| Crystal | Theory | Remark | Predicted band gap energy by the Tauc method [eV] |
|---|---|---|---|
| amorphous hafnium yttrium aluminum oxide (Hf₀.₄₁Y₀.₃Al₀.₂₉O₁.₇₀₅) | ML-r²SCAN with HSE06's shift | a learned potential made the glass; this method failed a lab check | 5.65 |
| amorphous Ge46Sb8Se46 | ML-r²SCAN with HSE06's shift | a learned potential made the glass; this method failed a lab check | 0.70 |
| amorphous aluminum silicon yttrium oxide (Al₀.₆₂Si₀.₂₁Y₀.₁₇O₁.₆₀₅) | ML-r²SCAN with HSE06's shift | a learned potential made the glass; this method failed a lab check | 6.12 |
| a-(Al₀.₄₉Y₀.₃₃Lu₀.₁₈)₂O₃ | ML-r²SCAN with HSE06's shift | a learned potential made the glass; this method failed a lab check | 5.59 |
| amorphous Si89Mo11 oxynitride with 34% N | ML-r²SCAN with HSE06's shift | a learned potential made the glass; this method failed a lab check | 3.80 |
| a-Se-P-Si (20 at.% P and 15 at.% Si, balance Se) | ML-r²SCAN with HSE06's shift | a learned potential made the glass; this method failed a lab check | 1.96 |
| a-Te-Sb-Ag-Zn (33 at.% Sb, 19 at.% Ag and 12 at.% Zn, balance Te) | ML-r²SCAN with HSE06's shift | a learned potential made the glass; this method failed a lab check | 0.41 |
| amorphous silicon lanthanum phosphorus aluminum oxide (Si₀.₄₄La₀.₂₇P₀.₁₇Al₀.₁₂O₁.₈₉) | ML-r²SCAN with HSE06's shift | a learned potential made the glass; this method failed a lab check | 6.67 |
| amorphous zirconium bismuth oxide (Zr₀.₅₁Bi₀.₄₉O₁.₇₅₅) | ML-r²SCAN with HSE06's shift | a learned potential made the glass; this method failed a lab check | 3.59 |
| amorphous Si58Y37Al5 oxynitride with 35% N | ML-r²SCAN with HSE06's shift | a learned potential made the glass; this method failed a lab check | 4.74 |
| amorphous P52B32Ti16 oxide | ML-r²SCAN with HSE06's shift | a learned potential made the glass; this method failed a lab check | 4.33 |
| amorphous Si79Mg13Au8 oxynitride with 79% N | ML-r²SCAN with HSE06's shift | a learned potential made the glass; this method failed a lab check | 4.17 |
| amorphous hafnium lutetium aluminum oxide (Hf₀.₇₁Lu₀.₂₂Al₀.₀₇O₁.₈₅₅) | ML-r²SCAN with HSE06's shift | a learned potential made the glass; this method failed a lab check | 5.51 |
| amorphous tantalum zirconium titanium oxide (Ta₀.₅Zr₀.₄₅Ti₀.₀₅O₂.₂₅) | ML-r²SCAN with HSE06's shift | a learned potential made the glass; this method failed a lab check | 4.66 |
| amorphous Si43P33Hf24 oxide | ML-r²SCAN with HSE06's shift | a learned potential made the glass; this method failed a lab check | 6.51 |
| a-Si₂₇.₃Al₁₀Y₂.₈O₃₁.₇N₂₈.₁ | ML-r²SCAN with HSE06's shift | a learned potential made the glass; this method failed a lab check | 4.96 |
| a-Te-S-P-Ge (32 at.% S, 18 at.% P and 15 at.% Ge, balance Te) | ML-r²SCAN with HSE06's shift | a learned potential made the glass; this method failed a lab check | 0.91 |
| amorphous germanium boron zirconium oxide (Ge₀.₄₃B₀.₃₅Zr₀.₂₂O₁.₈₂₅) | ML-r²SCAN with HSE06's shift | a learned potential made the glass; this method failed a lab check | 5.50 |
| amorphous aluminum hafnium titanium oxide (Al₀.₆Hf₀.₂₁Ti₀.₁₉O₁.₇) | ML-r²SCAN with HSE06's shift | a learned potential made the glass; this method failed a lab check | 4.37 |
| amorphous silicon hafnium tantalum oxide (Si₀.₅₂Hf₀.₃₉Ta₀.₀₉O₂.₀₄₅) | ML-r²SCAN with HSE06's shift | a learned potential made the glass; this method failed a lab check | 5.52 |
| amorphous Ta79Hf15Pb6 oxide | ML-r²SCAN with HSE06's shift | a learned potential made the glass; this method failed a lab check | 4.61 |
| amorphous Si32B28Al23Ge17 oxide | ML-r²SCAN with HSE06's shift | a learned potential made the glass; this method failed a lab check | 5.77 |
| a-Sb-S-Si-Ag (20 at.% S, 11 at.% Si and 5 at.% Ag, balance Sb) | ML-r²SCAN with HSE06's shift | a learned potential made the glass; this method failed a lab check | 0.27 |
| a-Mg₄₈Al₃.₆O₃₈.₂N₁₀.₂ | ML-r²SCAN with HSE06's shift | a learned potential made the glass; this method failed a lab check | 3.06 |